At the ML-r2SCAN+U level, Ti₂NbVSb₂O₁₂ (P1, no. 1) (300 K) shows a median phonon MFP for thermal transport of 19.7 nm.
According to ML-r2SCAN, Sr₄Ca₂Zn₆Te₃S₃O₆ (P2₁/c, no. 14) (300 K) has a median phonon MFP for thermal transport of 24.4 nm.